A fitted model's guesses:

When the (001) surface of Ge7 O16 Si1 (P2, monoclinic) (from the bulk band edges) is calculated with ML-r2SCAN meta-GGA, the ionization energy is 9.28 eV. When the (331) surface of Cs2 F6 K1 Rh1 (Fm-3m, cubic) (from the bulk band edges) is calculated with ML-r2SCAN meta-GGA, the ionization energy is 4.74 eV. When the (11-1) surface of As4 Si2 Sr3 (C2/c, monoclinic) (from the bulk band edges) is calculated with ML-HSE06 hybrid DFT, the ionization energy is 3.81 eV. We ran ML-r2SCAN meta-GGA on the (10-11) surface of Cs3AcLu6Ta2O17 (P-6m2) (from the bulk band edges) and found that its ionization energy is 4.66 eV. We ran ML-r2SCAN meta-GGA on the (10-1) surface of BiBO3 (P21/m) (from the bulk band edges) and found that its ionization energy is 5.96 eV. When the (0001) surface of DyZnPS (R-3m) (from the bulk band edges) is calculated with ML-r2SCAN meta-GGA (remark: 4f levels left out), the ionization energy is 5.31 eV. When the (10-10) surface of In1 N1 O1 Zn1 (P63mc, hexagonal) (from the bulk band edges) is calculated with ML-HSE06 hybrid DFT, the ionization energy is 5.89 eV. We ran ML-r2SCAN meta-GGA on the (001) surface of B9 Rb4 Se9 (P-1, triclinic) (from the bulk band edges) and found that its ionization energy is 4.60 eV. When the (20-1) surface of Bi2 Mg1 O4 (C2/m, monoclinic) (from the bulk band edges) is calculated with ML-r2SCAN meta-GGA, the ionization energy is 5.42 eV. When the (2-1-12) surface of B1 Sc3 Se6 (P31m, trigonal) (from the bulk band edges) is calculated with ML-HSE06 hybrid DFT, the ionization energy is 6.09 eV. We ran ML-HSE06 hybrid DFT on the (010) surface of Mo2 O18 P4 Y3 (P-1, triclinic) (from the bulk band edges) and found that its ionization energy is 5.84 eV. When the (010) surface of NaCuHf2F11 (P-1) (from the bulk band edges) is calculated with ML-r2SCAN meta-GGA, the ionization energy is 7.76 eV.